Surrogate-model predictions

At the ML-predicted r2SCAN level, Mn migration by the interstitial mechanism in SiC [P63mc] (4H, charge +2) shows a migration barrier of 2.9 eV.